These calculated values have been blurred a little, so none is exact.

Density functional theory with approximate r2SCAN puts the Q_d for the Si–vacancy pair moving on the Al sublattice in fcc aluminum at 1.97 eV.
As for Cu migration by the vacancy mechanism in Ti (P63/mmc, hcp, on Ti's site, paired with a vacancy of Ti), the Q_d with approximate r2SCAN comes out at about 3.4 eV.
In this work, the Q_d for Sn migration by the vacancy mechanism in Pt (Fm-3m, fcc, on Pt's site, paired with a vacancy of Pt) at the approximate r2SCAN level is about 1.6 eV.
The approximate r2SCAN result for the Q_d of the In–vacancy pair moving on the Ru sublattice in hcp ruthenium is about 5.3 eV.
With the approximate r2SCAN functional, the Q_d for the Cu–vacancy pair moving on the Pt sublattice in fcc platinum works out to 1.8 eV.
